Estimated by a model fitted to DFT

Compound & Space group & System & Method & Remark & Result \\
\hline
cubic InP & F4̄3m, cubic & Zn_{In}–Sc_{In} center & ML-predicted HSE06 & - & pairing energy (Sc_{In}⁰ + Zn_{In}⁻¹ → (Sc_{In}-Zn_{In})⁻¹, isolated defects minus complex) -0.01 eV \\
wurtzite GaN & - & Clᵢ–Ca_{Ga} center & surrogate HSE06 & shallow levels aren't counted & (-1/-2) double acceptor level below the conduction band 0.25 eV \\
monoclinic Ga₂O₃ & - & Na_{Ga}–Be_{Ga} center & ML-predicted HSE06 & shallow levels aren't counted & (0/-1) acceptor level above the valence band 1.2 eV \\
rutile TiO2 & P42/mnm & Ca on Ti's site next to a vacancy of Ti & ML-HSE06 & - & pairing energy (neutral defects, isolated defects minus complex) 0.99 eV \\
zinc blende CdTe & - & interstitial B diffusion, charge state -1 & estimated r2SCAN & - & migration barrier 0.76 eV \\
4H-SiC & P6₃mc, hexagonal & Pt_{C}–As_{C} center & estimated HSE06 & - & pairing energy (neutral defects, isolated defects minus complex) 1.3 eV \\
cubic Y₂O₃ & Ia3̄, cubic & Li_{Y}–Ca_{Y} center & ML-estimated HSE06 & shallow levels aren't counted & (0/-1) acceptor level above the valence band 1.07 eV \\
C & Fd3̄m, cubic & Ge_{C}–Cl_{C} center & ML-estimated HSE06 & - & pairing energy (Cl_{C}⁻² + Ge_{C}⁰ → (Cl_{C}-Ge_{C})⁻², isolated defects minus complex) 1.34 eV \\
bulk 2H-WS₂ & - & interstitial Mo diffusion, charge state +2 & ML-estimated HSE06 & - & migration barrier 1.2 eV \\
corundum (Al₂O₃) & - & Ti_{Al}–Cu_{Al} center & ML-estimated HSE06 & - & pairing energy (Cu_{Al}⁻² + Ti_{Al}⁺¹ → (Cu_{Al}-Ti_{Al})⁻¹, isolated defects minus complex) 1.47 eV \\
polar orthorhombic HfO₂ & Pca2₁, orthorhombic & P_{O}–Ba_{Hf} center & surrogate HSE06 & - & pairing energy (Fermi energy at mid-gap, isolated defects minus complex) 0.36 eV \\
β-Si₃N₄ & - & N-vacancy-assisted migration of N-site Ga, charge state +3 & surrogate r2SCAN & - & migration barrier 3.88 eV \\
ordered zinc blende SiGe & - & interstitial Au diffusion, charge state 0 & ML-r2SCAN & - & migration barrier 0.49 eV \\
tetragonal ZrO₂ & - & interstitial Pd diffusion, charge state +3 & estimated r2SCAN & - & migration barrier 2.31 eV \\
zircon-type ZrSiO₄ & - & interstitial N diffusion, charge state -1 & ML-HSE06 & - & migration barrier 1.46 eV \\
Si₂N₂O & Cmc2₁, orthorhombic & Coᵢ–P_{Si} center & surrogate HSE06 & shallow levels aren't counted & (0/-1) acceptor level above the valence band 4.97 eV \\
WSe2 & P63/mmc & Ba migration by the interstitial mechanism, bulk 2H, charge +2 & ML-HSE06 & - & migration barrier 1.59 eV \\
alpha-SnO & P4/nmm & C on Sn's site next to N on O's site & ML-predicted HSE06 & shallow levels aren't counted & (+2/+1) double donor level above the valence band 0.02 eV \\
bixbyite Sc₂O₃ & - & interstitial Mn diffusion, charge state +1 & ML-HSE06 & - & migration barrier 1.38 eV \\
diamond-cubic Ge & Fd-3m & As on Ge's site next to Ta on Ge's site & ML-estimated HSE06 & - & pairing energy (As_{Ge}⁺¹ + Ta_{Ge}⁺¹ + 2 e⁻ → (As_{Ge}-Ta_{Ge})⁰, isolated defects minus complex) 0.37 eV \\
wurtzite AlN & P63mc & P on N's site next to S on N's site & estimated HSE06 & shallow levels aren't counted & (+3/+2) triple donor level above the valence band 0.22 eV \\
HfZrO₄ & Pc, monoclinic & Ti_{Hf}–C_{Hf} center, an ordered alloy & ML-predicted HSE06 & - & pairing energy (Fermi energy at the conduction band edge, isolated defects minus complex) -0.52 eV \\
zincite (ZnO) & - & Se_{O}–Cd_{Zn} center & ML-HSE06 & - & pairing energy (Cd_{Zn}⁺¹ + Se_{O}⁺¹ → (Cd_{Zn}-Se_{O})⁺², isolated defects minus complex) 0.2 eV \\
low quartz (SiO₂) & - & defect pair of a vanadium interstitial defect and a Si vacancy & estimated HSE06 & - & pairing energy (V_{Si}⁻² + vanadiumᵢ⁺¹ → (V_{Si}-vanadiumᵢ)⁻¹, isolated defects minus complex) 6.39 eV \\